Wherever a method is named below, the value is a machine-learned estimate of what it would give, not a calculation or measurement. Some random noise has been added.

According to ML-DFT-r2SCAN, the segregation energy (best interface site versus semiconductor bulk, negative values favour pile-up) for a single H interstitial at an interface site in the HfTiO4/Si(001) stack (remark: an idealized interface; a learned potential made the glass) equals about -1.0 eV.
The segregation energy per dopant atom obtained with ML-DFT-r2SCAN for Se substituting for Si placed at the Li-on-Si(001) interface (remark: an idealized interface) is -4.62 eV.
For an interface between ScAg and Si(110) containing a single Be atom replacing Si (remark: an idealized interface), ML-DFT-r2SCAN gives the bulk-to-interface transfer energy (dopant energy at the best interface site minus that in the semiconductor) as -2.06 eV.
ML-DFT-r2SCAN interfacial dopant segregation energy for the Ir/Ge(001) heterointerface hosting a single Be atom replacing Ge (remark: an idealized interface): about -1.2 eV.
We consider an interface between La0.6Al0.4O1.5 and Ge(001) containing the Cl interstitial (remark: an idealized interface; a learned potential made the glass), for which the ML-DFT-r2SCAN bulk-to-interface segregation energy is about -3.14 eV.
We consider substitutional Bi on the Si site at the boundary between SiGe(001) and a film of Cr3Ge (remark: an idealized interface), for which the ML-DFT-r2SCAN interface segregation energy is -1.87 eV.
If ML-DFT-r2SCAN is used for one C atom in an interstitial position located at the Si(110)/Ti3Cu4 boundary (remark: an idealized interface), the resulting segregation energy (negative when the best interface site is more stable than a site inside the semiconductor) is -2.9 eV.
Our ML-DFT-r2SCAN estimate of the segregation energy (dopant energy at the best interface site minus that inside the semiconductor) for the Pb/Ge(001) heterointerface hosting Al on the Ge sublattice (remark: an idealized interface) is about 0.00 eV.
Modelling the TaC/Si(110) heterointerface hosting an extra Ru atom between lattice sites (remark: an idealized interface) with ML-DFT-r2SCAN, one finds that the dopant segregation energy is -2.7 eV.
Property: dopant segregation energy (positive if the dopant prefers the semiconductor interior to every interface site); system: the Mg-on-Si substitution placed at the Gd3Si5-on-SiGe(110) interface (remark: an idealized interface); ML-DFT-r2SCAN value: -1.91 eV.
Next is substitutional In on the Ge site at the interface between Cu (fcc) and Ge(110) (remark: an idealized interface), where ML-DFT-r2SCAN puts the best-site segregation energy (interface minus semiconductor interior) at -0.9 eV.
The entry for a single vanadium interstitial at the interface of Si(001) with an overlayer of Yb (remark: an idealized interface) records the ML-DFT-r2SCAN interface segregation energy as -1.32 eV.
For reference, the ML-DFT-r2SCAN interfacial dopant segregation energy for the Al_Si substitutional defect at the interface between Zn0.7Zr0.3O1.3 and Si(001) (remark: an idealized interface; a learned potential made the glass) is about -0.5 eV.
For a system consisting of a single Ti interstitial at the Ge(001) face beneath a layer of Pb (remark: an idealized interface), the ML-DFT-r2SCAN dopant segregation energy (best interface site relative to the semiconductor interior, negative if the interface is preferred) is about -1.46 eV.
For one Au atom in an interstitial position sitting between the Ir2Si film and the Si(110) surface (remark: an idealized interface), the segregation energy (best interface site versus semiconductor bulk, negative values favour pile-up) at the ML-DFT-r2SCAN level of theory is -2.38 eV.
For reference, the ML-DFT-r2SCAN best-site segregation energy (interface minus semiconductor interior) for one S atom in place of a host Si atom at the boundary between Si(111) and a film of ScSi (CrB type) (remark: an idealized interface) is -2.97 eV.
The bulk-to-interface transfer energy (dopant energy at the best interface site minus that in the semiconductor) obtained with ML-DFT-r2SCAN for an interstitial C atom at the boundary between Si(001) and a film of Ta0.7Ga0.3O2.2 (remark: an idealized interface; a learned potential made the glass) is -2.8 eV.
The ML-DFT-r2SCAN result for the energy of segregation (dopant at the optimal interface site minus dopant in the semiconductor) of Be on Ge(110) with the Ga_Ge substitutional defect at the interface (remark: an idealized interface) is -0.6 eV.
